K2TiTe8Ru in No. 7 / ML-PBEsol+U / total infrared intensity: 2001 km/mol
Tb5O4(GeO3)2Cl3 in No. 12 / ML-r2SCAN meta-GGA / hole Frohlich coupling: 7.9
TiTaAl2 in No. 139 / ML-r2SCAN meta-GGA / elastic constant (C12): 151 GPa
C16H16FO2Ru in No. 2 / ML-r²SCAN+rVV10 shifted to the HSE06 gap / refractive index at long wavelengths: 1.82
SbGaO3 in Pcca, neutral O vacancy, O-rich / ML-r2SCAN meta-GGA / unrelaxed formation energy: 4.62 eV
Ca2RhGa3 in No. 194 / ML-r2SCAN meta-GGA / cohesive energy: 3.70 eV/atom
Rb3LiU3S8 in No. 166 / ML-r²SCAN+rVV10 / hole mass (in the ab plane): 5.2 m_e
Y4Pd2Ru5 in R3m / ML-r2SCAN meta-GGA / resistivity times mean free path along worst axis: 47.5 ×10⁻¹⁶ Ω m²
PbC12N4O10Br2 in No. 15 / ML-r²SCAN+rVV10 / gap slope with pressure: -79 meV/GPa
Ba2Ca3PrSi6Pd6 in No. 115 / ML-r²SCAN+rVV10 / interband ε2 (5 eV): 6.07
Sr6Li5Co3P3N4 in No. 1 / ML-r2SCAN meta-GGA / highest plasma frequency: 1.13 eV
NaGeClF2 in No. 11 / ML-r2SCAN meta-GGA / r2SCAN gap without the coupling: 4.16 eV
Sc7Fe4Ge2AsC5 in No. 164 / ML-r2SCAN meta-GGA / lead of parallel spins over the best other order: -91 meV per magnetic atom
Tl2VPS2 in No. 12 / ML-r²SCAN with spin–orbit coupling / r2SCAN gap with the coupling: 0.95 eV
Sc2CoAl3 in No. 194 / ML-r2SCAN meta-GGA / reflectance (550 nm): 54.6 %
MgZnO (Mg content 37.5%)/In0.125Al0.75Ga0.125N interface grown on GaN(0001) / ML-HSE06 with spin–orbit coupling / estimated second layer's gap: 3.87 eV
K2BiO2(OH) in No. 62 / ML-r2SCAN meta-GGA / electron mass (along c): 1.63 m_e
MnC2O6 in No. 136 / ML-r²SCAN+U / vibrational free energy (298 K): 95 meV/atom
Ca3InGe in No. 69 / ML-r2SCAN meta-GGA / resistivity times mean free path: 29.3 ×10⁻¹⁶ Ω m²
Mn9H9N3O5 in No. 1 / ML-r²SCAN with spin–orbit coupling / r2SCAN gap with the coupling: 0.61 eV
Al2SiO5 in No. 15 / ML-r2SCAN meta-GGA / vibrational free energy (200 K): 94.8 meV/atom
GaMoO2 in No. 11 / ML-r2SCAN meta-GGA / states at Fermi level: 0.117 per eV per atom
CuInSn2SiN4 in No. 14 / ML-r²SCAN+rVV10 / estimated gap slope with log volume: 2.10 eV
film of ScPd on H-terminated diamond(001) / ML-r²SCAN with HSE06 band edges (remark: this method failed a lab check) / hole barrier: 0.99 eV